Task: estimate the ML-r2SCAN+rVV10 result for C10H10Cl3MnN2O (P-1).
Answer: E_f -0.32 eV per atom

Q: What does ML-DFT (r2SCAN) give for BaSr2Ca6Mo3 (P2/m)?
A: The E_f is 0.17 eV per atom.

Task: estimate the ML-DFT (r2SCAN) result for ErSc3Ge4 (I-4m2).
Answer: E_f -0.86 eV per atom

Task: estimate the ML-vdW-DF-cx result for CaInAl (Pnma).
Answer: E_f -0.40 eV per atom

Task: estimate the ML-DFT (r2SCAN) result for Cu2MnTe2 (F-43m).
Answer: E_f -0.20 eV per atom

Q: What does ML-r2SCAN+rVV10 give for SrGa2P2 (R-3m)?
A: The E_f is -0.80 eV per atom.

Q: What does ML-r2SCAN+rVV10 give for CaPdBi2 (P4/nmm)?
A: The E_f is -0.60 eV per atom.

Q: What does ML-r2SCAN+D4 give for La2TaC2 (P-3m1)?
A: The E_f is -0.37 eV per atom.